ML estimates for real and hypothetical materials (not first-principles results)

Task: estimate the ML-r2SCAN result for GaCaSr2BS6 [P-1, #2].
Answer: hole effective mass mh* 1.82 mₑ

Task: estimate the ML-r2SCAN result for Be2Si3O8 [C2, #5] (remark: without LO-TO splitting).
Answer: highest-frequency Γ mode without LO–TO splitting 1179 cm^-1

Q: What does ML-r2SCAN with HSE06's shift give for TaTiLaOx glass (Ta:Ti:La = 39:37:24) (remark: a learned potential made the glass; this method failed a lab check)?
A: The predicted Tauc bandgap Eg is 4.39 eV.

Task: estimate the ML model of a dielectric-dependent hybrid + SOC result for SrZrO3/K0.5Na0.5TaO3 on SrTiO3(001) (remark: this method failed a lab check).
Answer: valence band offset ΔEv (positive if lower in K0.5Na0.5TaO3) -0.14 eV

Task: estimate the ML-r2SCAN and r2SCAN+rVV10 result for Sn3TiS8 [R-3m, #166].
Answer: static dielectric constant ε0 18.9

Q: What does ML-r2SCAN with HSE06's shift give for ZrHfLaTiOx glass (Zr:Hf:La:Ti = 62:20:10:8) (remark: a learned potential made the glass; this method failed a lab check)?
A: The predicted Tauc bandgap Eg is 4.66 eV.

Task: estimate the ML-HSE06 result for La3YSn4O14 [P-43m].
Answer: predicted bandgap 4.41 eV

Task: estimate the ML-r2SCAN+D3 result for Ge–As–S glass (3 at.% Ge, 59 at.% As and 38 at.% S) (remark: a learned potential made the glass).
Answer: formation energy per atom 0.00 eV atom⁻¹

Task: estimate the ML-r2SCAN result for Au2Zr3 [I4/mmm, #139].
Answer: Drude plasma frequency 3.84 eV

Task: estimate the ML-RPBE result for the (010) surface of MnTm2Se4 [C2/m].
Answer: DFT (RPBE) adsorption energy for O* 0.28 eV

Q: What does ML-LDA give for Pd4Ni8CuNb(110) surface [P4mm, #99]?
A: The workfunction is 5.11 eV.

Task: estimate the ML-r2SCAN+rVV10 with HSE06 band edges result for a CoAl(110) coating on CaF2(111).
Answer: electron injection barrier 3.54 eV